La2Sm3Ge4 [#14]
functional: ML-r2SCAN meta-GGA
plasma frequency: 1.44 eV

La2YZn4Pt7 [#12]
functional: ML-r2SCAN meta-GGA
plasma frequency: 3.63 eV

Zr3Po4S2 [#156]
functional: ML-r2SCAN+rVV10
plasma frequency: 1.31 eV

LaNiGa [#129]
functional: ML-r2SCAN meta-GGA
plasma frequency: 3.65 eV

Zr2RuCoIr2Al2 [#115]
functional: ML-r2SCAN meta-GGA
plasma frequency: 3.41 eV

EuLa2MnPt8 [#166]
functional: ML-r2SCAN meta-GGA
plasma frequency: 2.65 eV

ScCoNiZn [F-43m]
functional: ML-r2SCAN meta-GGA
plasma frequency: 3.42 eV

YPdSn [Pnma]
functional: ML-r2SCAN meta-GGA
plasma frequency: 3.80 eV

Cr4TiTe8 [#164]
functional: ML-r2SCAN+rVV10
plasma frequency: 1.67 eV

Y3ZrPa8B2P6 [#70]
functional: ML-r2SCAN meta-GGA
plasma frequency: 2.01 eV

SrPd2Sn2 [#70]
functional: ML-r2SCAN meta-GGA
plasma frequency: 3.82 eV

Sr2HfBi3Pd2Au2 [P-31m]
functional: ML-r2SCAN meta-GGA
plasma frequency: 2.96 eV

SrTi2Sn4 [P42/mnm]
functional: ML-r2SCAN meta-GGA
plasma frequency: 2.02 eV

Nb4ZnInC2 [#187]
functional: ML-r2SCAN meta-GGA
plasma frequency: 3.31 eV

Mg2TiIr2 [I4/mmm]
functional: ML-r2SCAN meta-GGA
plasma frequency: 3.36 eV

La5In4 [C2/m]
functional: ML-r2SCAN, from the Fermi surface
mean plasma frequency: 1.81 eV